ML-HSE06 + SOC predicts that ZnSe/In₀.₄₃₇₅Al₀.₅₆₂₅As₀.₃₇₅P₀.₆₂₅ on a (001) ZnSe₀.₈₇₅Te₀.₁₂₅ substrate (remark: this method failed a lab check) has a valence band offset Ev(ZnSe) − Ev(In₀.₄₃₇₅Al₀.₅₆₂₅As₀.₃₇₅P₀.₆₂₅) of -0.37 eV. ML-r²SCAN gives the (0001) surface plane of Sc₂ZrWRu₄ (space group R3̄m) a surface energy of 2.53 J m⁻². ML-r2SCAN+rVV10 gives the tetragonal ZrO₂(001)/triclinic Ca₂V₂O₇(101) interface (remark: this method failed a lab check) an interfacial work of separation of 0.98 J m⁻². ML-r2SCAN+rVV10 predicts that Cu(111) on a SnO2-terminated BaSnO₃(001) substrate (remark: this method failed a lab check) has an interfacial work of separation of 1.56 J m⁻². ML-r²SCAN predicts that TeS₂ (space group C2) has a shear modulus μ of 8.0 GPa. ML-DD-RSH-CAM gives interstitial Li in orthorhombic CaF₂ (remark: further charges may be stable) a (+/0) defect level above the top of the valence band of 8.97 eV. ML-r²SCAN predicts that the (131̄) surface plane of Ti₆Ta₂N (space group C2/m) has a surface energy of 2.24 J m⁻². ML-r2SCAN+rVV10 predicts that LaNi₂Zn₃ (space group P6/mmm) has a formation energy from the elements of -0.34 eV atom⁻¹. an ML model of a learned potential gives amorphous ScSiLaOxNy (Sc:Si:La = 46:28:26, O:N = 69:31) a ρ of 4.43 g/cm3. ML-r²SCAN gives Sr16Pu7Sc8IO48 (space group P222) a mh of 10.5 mₑ. ML-r²SCAN gives the (101̄1) surface plane of YCo₄B (space group P6/mmm) a work function of 3.77 eV. ML-r2SCAN+rVV10 predicts that Rb₂LiScBi₂ (space group P2₁) has a formation energy from the elements of -0.69 eV atom⁻¹. an ML model of a learned potential predicts that amorphous SiScOxNy (Si:Sc = 86:14, O:N = 78:22) has a ρ of 2.59 g/cm3. ML-r²SCAN predicts that Y12Ni6Sb (space group Im-3) has a Drude plasma frequency of 1.59 eV. ML-r²SCAN gives LiInMo₂O₈ (space group C2/c) a shear modulus μ of 49 GPa. ML-r2SCAN+rVV10 gives NaLa₃Pb₄Se₁₀ (space group P2₁) (temperature: 300) an isotopically pure average lattice thermal conductivity at 300 K (r2SCAN, BTE) of 0.60 W/(m K). ML-r²SCAN predicts that the (11-20) surface of Li4Zr3S8 (space group R-3m) has a surface energy of 0.52 J m⁻². ML-RPBE gives the (011) surface plane of RuIrP₂ (space group P2₁/m) a RPBE-calculated hydrogen adsorption energy ΔE_H* of -0.24 eV. ML-r²SCAN predicts that TiCoZn (space group P4mm) has an estimated energy band gap of 0.00 eV. ML-r²SCAN gives NiRh₂Ir₃ (space group C2/c) a formation energy from the elements of 0.01 eV atom⁻¹. ML-r²SCAN predicts that amorphous SiO2/HfO2 with an oxide layer of 75% Tb and 25% Te (remark: a learned potential made the glass; this method failed a lab check; the HfO2 is largely crystalline) has a ΔVT of -0.435 V. ML-HSE06 + SOC predicts that Ge/AlSb on a (110) ZnTe substrate (remark: this method failed a lab check) has a conduction band offset Ec(AlSb) − Ec(Ge) of 1.20 eV. ML-r2SCAN+rVV10 with HSE06 band edges gives an orthorhombic Cu₃PSe₄(010)/cubic AlSb(110) stack a valence band offset Ev(Cu₃PSe₄) − Ev(AlSb) of -0.12 eV. ML-r2SCAN with HSE06 band edges predicts that a Gd dopant on a Sr site in SrO (space group Fm3̄m) (remark: further charges may be stable; 4f levels left out) has a (+/0) defect level above the top of the valence band of 4.80 eV.